Surrogate-model predictions

Compound & Space group & Case & Theory & Remark & Result \\
\hline
α-alumina & R-3c, rhombohedral & Ca_Al-Cr_i pair & estimated HSE06 & shallow levels aren't counted & (-/2-) charge transition level above the VBM 7.82 eV \\
wurtzite aluminum nitride & P6_3mc, hexagonal & H_i-N_i pair & surrogate HSE06 & - & E_bind (> 0 is attractive) for (H_i-N_i)^0 from H_i^+ + N_i^- 2.5 eV \\
rhombohedral lanthanum aluminate & - & Sc_La-N_i pair & ML-predicted HSE06 & shallow levels aren't counted & (+/0) charge transition level above the VBM 2.34 eV \\
C (carbon) & Fd-3m, cubic & O_C-F_i pair & ML-HSE06 & shallow levels aren't counted & (+/0) charge transition level above the VBM 1.85 eV \\
3C-silicon carbide & - & Bi_Si-N_C pair & ML-predicted HSE06 & - & E_bind (> 0 is attractive) for (Bi_Si-N_C)^0 from Bi_Si^+ + N_C^+ + 2 e⁻ 0.44 eV \\
rutile titanium dioxide & P4_2/mnm, tetragonal & Ga_O-Na_Ti pair & surrogate HSE06 & - & E_bind (> 0 is attractive) for (Ga_O-Na_Ti)^2+ from Ga_O^5+ + Na_Ti^3- 1.5 eV \\
monoclinic hafnium oxide & P2_1/c, monoclinic & K_Hf-Li_i pair & ML-predicted HSE06 & - & E_bind (> 0 is attractive) for (K_Hf-Li_i)^2- from K_Hf^3- + Li_i^+ 1.07 eV \\
InGaZnO4 (IGZO) & P2/m, monoclinic & Li_In-Y_Ga pair, atomically ordered alloy & estimated HSE06 & shallow levels aren't counted & (0/-) charge transition level above the VBM 0.88 eV \\
cassiterite (tin dioxide) & - & P_O-Ti_Sn pair & ML-HSE06 & - & E_bind (> 0 is attractive) for neutral pair from neutral constituents 0.35 eV \\
ZnTe & F-43m & N on Te's site next to Si on Zn's site & ML-HSE06 & - & E_bind (> 0 is attractive) for (N_Te-Si_Zn)^- from N_Te^- + Si_Zn^0 0.74 eV \\
CuAu-I ordered InGaAs2 & P-4m2, tetragonal & B_Ga-S_As pair, atomically ordered alloy & ML-HSE06 & - & E_bind (> 0 is attractive) for (B_Ga-S_As)^+ from B_Ga^0 + S_As^+ -0.25 eV \\
zinc blende gallium arsenide & - & C_As-F_As pair & estimated HSE06 & - & E_bind (> 0 is attractive) for (C_As-F_As)^0 from C_As^- + F_As^+ 0.43 eV \\
diamond cubic silicon & Fd-3m, cubic & Pt_Si-Mn_i pair & ML-estimated HSE06 & - & E_bind (> 0 is attractive) for (Pt_Si-Mn_i)^0 from Pt_Si^- + Mn_i^+ 1.45 eV \\
tetragonal strontium titanate & - & Cu_Sr-Sn_Ti pair & estimated HSE06 & - & E_bind (> 0 is attractive) for (Cu_Sr-Sn_Ti)^+ from Cu_Sr^+ + Sn_Ti^0 0.08 eV \\
cubic scandium oxide & Ia-3, cubic & Al_Sc-Be_Sc pair & ML-predicted HSE06 & - & E_bind (> 0 is attractive) for E_F at midgap 0.24 eV \\
MoS2 & P63/mmc & Cl migration by the interstitial mechanism, bulk 2H, charge +1 & ML-r2SCAN & - & migration barrier 0.72 eV \\
wurtzite GaN & P63mc & Cu on Ga's site next to interstitial Be & surrogate HSE06 & - & E_bind (> 0 is attractive) for E_F at the CBM 3.05 eV \\
wurtzite zinc oxide & - & Ga_Zn-Nb_Zn pair & ML-estimated HSE06 & - & E_bind (> 0 is attractive) for (Ga_Zn-Nb_Zn)^4+ from Ga_Zn^+ + Nb_Zn^3+ -1.26 eV \\
cuprite cuprous oxide & Pn-3m, cubic & tungsten interstitial migration, charge state +2 & ML-predicted HSE06 & - & migration barrier 1.12 eV \\
low quartz (silica) & - & Te_O-V_Si pair & ML-HSE06 & - & E_bind (> 0 is attractive) for (Te_O-V_Si)^2+ from Te_O^2+ + V_Si^0 10.4 eV \\
beta-gallium oxide & - & C_O-Y_Ga pair & estimated HSE06 & shallow levels aren't counted & (-/2-) charge transition level above the VBM 3.91 eV \\
zinc blende boron arsenide & F-43m, cubic & germanium interstitial migration, charge state 0 & ML-r2SCAN & - & migration barrier 1.48 eV \\
zinc blende ZnS & F-43m, cubic & migration of the F_S–V_S pair, charge state +3 & ML-r2SCAN & - & migration barrier 1.6 eV \\
ceria (CeO2) & Fm-3m, cubic & N_O-Sb_Ce pair & ML-estimated HSE06 & - & E_bind (> 0 is attractive) for (N_O-Sb_Ce)^4+ from N_O^3+ + Sb_Ce^+ 0.6 eV \\
beta-silicon nitride & P6_3/m, hexagonal & Na_Si-Fe_i pair & estimated HSE06 & shallow levels aren't counted & (+/0) charge transition level below the CBM 4.87 eV \\
ZrSiO4 (zirconium silicate) & I4_1/amd, tetragonal & As_O-Cu_Zr pair & ML-predicted HSE06 & shallow levels aren't counted & (-/2-) charge transition level above the VBM 3.26 eV \\
monoclinic zirconia & - & Al_Zr-P_O pair & ML-estimated HSE06 & shallow levels aren't counted & (7+/6+) charge transition level above the VBM 0.15 eV \\
HfZrO4 (HZO) & Pc, monoclinic & Lu_Hf-Re_Hf pair, atomically ordered alloy & ML-predicted HSE06 & - & E_bind (> 0 is attractive) for (Lu_Hf-Re_Hf)^+ from Lu_Hf^- + Re_Hf^2+ 0.39 eV \\
diamond-cubic germanium & - & Cl_i-Cl_i pair & ML-predicted HSE06 & - & E_bind (> 0 is attractive) for (Cl_i-Cl_i)^2+ from Cl_i^+ + Cl_i^+ 0.51 eV \\
zinc blende indium phosphide & F-43m, cubic & sulfur interstitial migration, charge state -2 & ML-estimated r2SCAN & - & migration barrier 1.12 eV \\
c-BN & - & Zn on B's site next to interstitial Be & ML-HSE06 & - & E_bind (> 0 is attractive) for (Zn_B-Be_i)^- from Zn_B^- + Be_i^0 0.72 eV \\
zinc blende ZnSe & F-43m, cubic & tin interstitial migration, charge state 0 & surrogate r2SCAN & - & migration barrier 0.71 eV \\